Compound; Functional; Remark; Electron Schottky barrier [eV]
Fd-3m LiGa(110) on Fm-3m MgS(100); ML-r2SCAN+rVV10 with HSE06 band edges; this method failed a lab check; 1.24
I4/mmm Mn2Au(103) on P-4m2 Ga2AsP(100) [zincblende (110)]; ML-r2SCAN+rVV10 with HSE06 band edges; this method failed a lab check; 0.96
I4/m Nb5Te4(110) on P212121 Ag2GeO3(010); ML-r2SCAN+rVV10 with HSE06 band edges; this method failed a lab check; -0.02
I41/amd Mo2N(001) on Fm-3m CaS(100); ML-r2SCAN+rVV10 with HSE06 band edges; this method failed a lab check; 0.52
P41212 Ti5Si4(001) on Immm Sr2PdO3(001); ML-r2SCAN+rVV10 with HSE06 band edges; this method failed a lab check; 0.45
Pd2B(110) on SnO(001), lattice match 2; ML-r2SCAN+rVV10 with HSE06 band edges; this method failed a lab check; -0.19
Sr3SnO(100) on SrMg2As2(10-11), lattice match 3; ML-r2SCAN+rVV10 with HSE06 band edges; this method failed a lab check; 0.45
NbAs2(20-1) on CaH2(011); ML-r2SCAN+rVV10 with HSE06 band edges; this method failed a lab check; 1.77
Nb3Ge(111) on BaCu2Se2(001); ML-r2SCAN+rVV10 with HSE06 band edges; this method failed a lab check; 1.03
P-3m1 Ta2C(0001) on P63/mmc BN(0001); ML-r2SCAN+rVV10 with HSE06 band edges; this method failed a lab check; 2.35
Al(111) on CuNbO3(021); ML-r2SCAN+rVV10 with HSE06 band edges; this method failed a lab check; 0.37
TiAlN2(001) [rock salt (100)] on BaZnOS(010); ML-r2SCAN+rVV10 with HSE06 band edges; this method failed a lab check; 0.10